Machine-learning estimates, not calculations

film of monoclinic LuNbO4(010) on cubic ZrO2(110)
functional: ML-r²SCAN+rVV10
work of separation: 1.12 J/m²

Pm-3m YZn(100) on Im-3m Na(100)
functional: ML-r²SCAN+rVV10
work of separation: 1.09 J/m²

film of tetragonal TaAs(001) on orthorhombic FeAl6(111)
functional: ML-r²SCAN+rVV10
work of separation: 3.76 J/m²

film of cubic NbO(110) on cubic BaNbO3(110)
functional: ML-r²SCAN+rVV10
work of separation: 2.44 J/m²

film of cubic NbC(100) on hexagonal Ni3N(0001)
functional: ML-r²SCAN+rVV10
work of separation: 3.47 J/m²

CuZn(110) on TaC(110) (rock salt structure)
functional: ML-r²SCAN+rVV10
remark: this method has passed no lab check, and failed one on pairs that react
work of separation: 3.44 J/m²

film of cubic LaNi2(110) on α-V2C(110)
functional: ML-r²SCAN+rVV10
work of separation: 3.81 J/m²

P42/mnm RuO2(110) on Fm-3m PtSn2(110)
functional: ML-r²SCAN+rVV10
work of separation: 1.62 J/m²

film of hexagonal NbAu2(11-20) on pyrite CoS2(100)
functional: ML-r²SCAN+rVV10
work of separation: 2.26 J/m²

Au(001) on a CrB-structured NbB(111) substrate
functional: ML-r²SCAN+rVV10
remark: this method has passed no lab check, and failed one on pairs that react
work of separation: 3.32 J/m²

Co(0001) on a scheelite-structured BaWO4(001) substrate
functional: ML-r²SCAN+rVV10
remark: this method failed a lab check: a work of adhesion's change between two substrates
work of separation: 0.76 J/m²

Os(0001) on a HfO2(111) (baddeleyite type) substrate
functional: ML-r²SCAN+rVV10
remark: this method failed a lab check: a work of adhesion's change between two substrates
work of separation: 1.54 J/m²